Estimates for ideal, clean interfaces

## MAX-phase Ti2GaN (0001)/hexagonal aluminum nitride (0001)A interface
ML-predicted r2SCAN+rVV10 results
remark: this method failed a lab check: work of separation
work of separation: 4.46 J/m²

## rhombohedral alumina (0001)/hexagonal CaAgP (10-10) interface
ML-predicted r2SCAN+rVV10 results
work of separation: 1.92 J/m²

## face-centered cubic silver (111)/B2 TbMg (110) interface
ML-predicted r2SCAN+rVV10 results
work of separation: 2.07 J/m²

## cubic lanthanum monoselenide (100)/orthorhombic BaAg2 (121) interface
ML-predicted r2SCAN+rVV10 results
work of separation: 0.93 J/m²

## half-Heusler lithium zinc phosphide (110)/cubic Ca3SnO (110) interface
ML-predicted r2SCAN+rVV10 results
work of separation: 0.95 J/m²

## hexagonal LaZn5 (0001)/tetragonal pentatungsten trisilicide (101) interface
ML-predicted r2SCAN+rVV10 results
work of separation: 3.6 J/m²

## bcc niobium (110)/cubic FeNi3 (100) interface
ML-predicted r2SCAN+rVV10 results
work of separation: 5.14 J/m²

## cubic copper tantalum selenide (100)/chalcopyrite magnesium germanium phosphide (001) interface
ML-predicted r2SCAN+rVV10 results
work of separation: 0.78 J/m²

## hexagonal AuSn (0001)/fluorite-type mercuric fluoride (111) interface
ML-predicted r2SCAN+rVV10 results
remark: this method failed a lab check: work of separation
work of separation: 1.43 J/m²

## R-3 ZnTiO3(10-14) on P41212 SiO2(001)
ML-predicted r2SCAN+rVV10 results
work of separation: 2.04 J/m²

## P-31m Ta2N(0001) on Im-3m Nb(111)
ML-predicted r2SCAN+rVV10 results
work of separation: 4.47 J/m²

## Li(110) on TiN(110) (rock salt structure)
ML-predicted r2SCAN+rVV10 results
remark: this method has passed no lab check, and failed one on pairs that react
work of separation: 2.37 J/m²

## cubic hafnium nitride (100)/cubic LaPb3 (110) interface
ML-predicted r2SCAN+rVV10 results
work of separation: 1.33 J/m²

## hexagonal nickel antimonide (10-11)/MAX-phase Ti2AlN (0001) interface
ML-predicted r2SCAN+rVV10 results
work of separation: 3.84 J/m²

## tetragonal zirconium trialuminide (101)/hexagonal Nb2AlC (0001) interface
ML-predicted r2SCAN+rVV10 results
work of separation: 3.92 J/m²

## L12 VIr3 (100)/hexagonal tungsten carbide (11-20) interface
ML-predicted r2SCAN+rVV10 results
work of separation: 5.59 J/m²